Machine-learning estimates, not calculations

When cubic ZrB12(100) grown on orthorhombic InPO4(011) is calculated with estimated r2SCAN+rVV10 (remark: this method failed a lab check: work of separation), the W_sep is 2.06 J/m2.
When hexagonal PtSn(10-11) grown on tetragonal Sr4As2O(001) is calculated with estimated r2SCAN+rVV10 (remark: this method failed a lab check: work of separation), the W_sep is 1.55 J/m2.
We ran estimated r2SCAN+rVV10 on TiAl(101) on a Nb2C(01−11) substrate (remark: this method has passed no lab check, and failed one on pairs that react) and found that its W_sep is 3.75 J/m2.
We ran estimated r2SCAN+rVV10 on rhombohedral Ge4As2Te7(0001) grown on orthorhombic Sr2PdO3(001) and found that its W_sep is 0.44 J/m2.
When NiAs-type RhTe(10-11) grown on orthorhombic NiGe(101) is calculated with estimated r2SCAN+rVV10, the W_sep is 2.37 J/m2.
When tetragonal Ta3B2(110) grown on cubic LaMg(100) is calculated with estimated r2SCAN+rVV10, the W_sep is 2.95 J/m2.
When Cmcm ZrGe2(010) on Fd-3m Ca2Ta2O7(100) is calculated with estimated r2SCAN+rVV10 (remark: this method failed a lab check: work of separation), the W_sep is 0.94 J/m2.
We ran estimated r2SCAN+rVV10 on Fm-3m InTe(111) on P-3m1 BaMg2As2(0001) (remark: this method failed a lab check: work of separation) and found that its W_sep is 0.68 J/m2.
We ran estimated r2SCAN+rVV10 on TaN(11-20) (P-62m) grown on β′-NbRu(110) and found that its W_sep is 3.99 J/m2.
We ran estimated r2SCAN+rVV10 on rhombohedral RbSmO2(0001) grown on hexagonal MoS2(0001) and found that its W_sep is 0.32 J/m2.
When orthorhombic V3B4(001) grown on tetragonal BaNb4O6(100) is calculated with estimated r2SCAN+rVV10, the W_sep is 6.05 J/m2.
We ran estimated r2SCAN+rVV10 on I41/amd Sn(100) on Pnma PdGe(011) and found that its W_sep is 1.34 J/m2.
We ran estimated r2SCAN+rVV10 on fcc Pt(110) grown on orthorhombic LaRh(010) and found that its W_sep is 4.13 J/m2.
We ran estimated r2SCAN+rVV10 on orthorhombic IrGe(001) grown on orthorhombic Cu2GeTe3(121) and found that its W_sep is 1.42 J/m2.
We ran estimated r2SCAN+rVV10 on cubic CoAl(110) grown on cubic ZrRu(111) and found that its W_sep is 4.11 J/m2.
We ran estimated r2SCAN+rVV10 on R-3c LaAlO3(10-14) on Pnma LaFeO3(100) and found that its W_sep is 3.35 J/m2.